Rough figures, taken from calculations and perturbed at random

aluminum(III) oxide (No. 12), Cu hopping between interstitial positions, θ-phase, q=+1 by approximate DFT-HSE06 => migration barrier (along [0 1 0]) 0.12 eV
GeO2 (P3121), As migration by the interstitial mechanism, α-quartz, charge -1 by approximate DFT-r2SCAN => migration barrier (at least along [0 0 1]) 1.74 eV
Au (Fm-3m), He migration by the interstitial mechanism, fcc by approximate DFT-r2SCAN (remark: The final single points moved r2SCAN's barrier by -0.08 eV, so it depends on the k-points, or on which electronic state a run finds) => migration barrier (in all three dimensions) 0.14 eV
lithium metatantalate (No. 161), Au hopping between interstitial positions, rhombohedral, q=+3 by approximate DFT-HSE06 => migration barrier (in all three dimensions) 2.09 eV